Values estimated by a neural network for known or invented materials (not first-principles results)

With ML-r²SCAN+rVV10 shifted to the HSE06 gap, we obtain for SrCa5SeBr10 [P4/mnc] a photon energy at which the direct absorption coefficient reaches 10 μm⁻¹ of 5.47 eV.
With ML-r²SCAN shifted to the HSE06 gap, we obtain for RbHSe2O6F2 [P-1] a photon energy at which the direct absorption coefficient reaches 10 μm⁻¹ of 6.56 eV.